Estimated by a model fitted to DFT

compound  theory  remark  result
CdSe(11-20) (P6₃mc) with a Hf₃Si₂(100) (P4/mbm) overlayer  ML-estimated r²SCAN+rVV10  this method failed a lab check: work of separation  work of separation (WoS) 2.2 J m⁻²
SrNb₄O₆(001) (P4/mmm) with a Nb(100) (Im-3m) overlayer  ML-estimated r²SCAN+rVV10  -  work of separation (WoS) 2.3 J m⁻²
Ga₂O₃(01-12) (R-3c) with a ScTaO₄(110) (P2/c) overlayer  ML-estimated r²SCAN+rVV10  -  work of separation (WoS) 1.4 J m⁻²
Tb₂O₂Te(102) (I4/mmm) with a TiRu(111) (Pm-3m) overlayer  ML-estimated r²SCAN+rVV10  this method failed a lab check: work of separation  work of separation (WoS) 2.1 J m⁻²
F-43m BAs(110) on P42/mnm MgSb2O6(101)  ML-estimated r²SCAN+rVV10  -  work of separation (WoS) 1.6 J m⁻²
Pmmn Ag3Sn(100) on Pmmn Cu3Ge(001)  ML-estimated r²SCAN+rVV10  -  work of separation (WoS) 2 J m⁻²
LaCrO₃(100) (Pnma) with a Zn(0001) (P6₃/mmc) overlayer  ML-estimated r²SCAN+rVV10  this method failed a lab check: work of separation  work of separation (WoS) 1 J m⁻²
Cu₂CdSiTe₄(001) (I-42m) with a HgF₂(100) (Fm-3m) overlayer  ML-estimated r²SCAN+rVV10  -  work of separation (WoS) 0.6 J m⁻²
MgTiO₃(01-12) (R-3) with a SrTl(111) (Pm-3m) overlayer  ML-estimated r²SCAN+rVV10  this method failed a lab check: work of separation  work of separation (WoS) 1.1 J m⁻²
CuAl2-structured Ni₂B(101) covered by Cu(001)  ML-estimated r²SCAN+rVV10  this method has passed no lab check, and failed one on pairs that react  interfacial cleavage energy 3.9 J m⁻²
P-4m2 HgCdTe2(100) [zincblende (110)] on P63/mmc MgMoN2(10-10)  ML-estimated r²SCAN+rVV10  -  work of separation (WoS) 1 J m⁻²
ScSb(100) (Fm-3m) with a Rh₂P(100) (Fm-3m) overlayer  ML-estimated r²SCAN+rVV10  -  work of separation (WoS) 3.1 J m⁻²